{"compound": "K₀.₅Ag₀.₅Ta₀.₅Nb₀.₅O₃/bismuth indate interface, coherently strained to (001)-oriented Ba₀.₅Sr₀.₅Sn₀.₂₅Ge₀.₇₅O₃", "method": "an ML model of a dielectric-dependent hybrid + spin-orbit coupling", "remark": "this method failed a lab check", "valence band offset ΔEv (positive if lower in BiInO₃) [eV]": -0.5}
{"compound": "bismuth scandate/lead zirconate interface, coherently strained to (001)-oriented SrZr₀.₇₅Sn₀.₂₅O₃", "method": "an ML model of a dielectric-dependent hybrid + spin-orbit coupling", "remark": "this method failed a lab check", "valence band offset ΔEv (positive if lower in PbZrO₃) [eV]": -0.2}
{"compound": "Na₀.₅K₀.₅SbO₃/Pb₀.₅Sr₀.₅TiO₃ interface, coherently strained to (001)-oriented CaHfO₃", "method": "an ML model of a dielectric-dependent hybrid + spin-orbit coupling", "remark": "this method failed a lab check", "valence band offset ΔEv (positive if lower in Sr₀.₅Pb₀.₅TiO₃) [eV]": -1.6}
{"compound": "SrGeO3/NaSbO3 on LSAT(001)", "method": "an ML model of a dielectric-dependent hybrid + spin-orbit coupling", "remark": "this method failed a lab check", "valence band offset ΔEv (positive if lower in NaSbO₃) [eV]": 1.0}
{"compound": "barium germanate/YSc₀.₂₅Al₀.₇₅O₃ interface, coherently strained to (001)-oriented LaGaO₃", "method": "an ML model of a dielectric-dependent hybrid + spin-orbit coupling", "remark": "this method failed a lab check", "valence band offset ΔEv (positive if lower in YAl₀.₇₅Sc₀.₂₅O₃) [eV]": 0.2}
{"compound": "Bi₀.₅La₀.₅ScO₃/NaSb₀.₅Ta₀.₅O₃ interface, coherently strained to (001)-oriented Ba₀.₅Pb₀.₅TiO₃", "method": "an ML model of a dielectric-dependent hybrid + spin-orbit coupling", "remark": "this method failed a lab check", "valence band offset ΔEv (positive if lower in NaTa₀.₅Sb₀.₅O₃) [eV]": 1.3}
{"compound": "Y₀.₅La₀.₅ScO₃/calcium hafnate interface, coherently strained to (001)-oriented La₀.₅Y₀.₅Al₀.₂₅Sc₀.₇₅O₃", "method": "an ML model of a dielectric-dependent hybrid + spin-orbit coupling", "remark": "this method failed a lab check", "valence band offset ΔEv (positive if lower in CaHfO₃) [eV]": 0.5}
{"compound": "bismuth scandate/BiGaO₃ interface, coherently strained to (001)-oriented BaSnO₃", "method": "an ML model of a dielectric-dependent hybrid + spin-orbit coupling", "remark": "this method failed a lab check", "valence band offset ΔEv (positive if lower in BiGaO₃) [eV]": -0.2}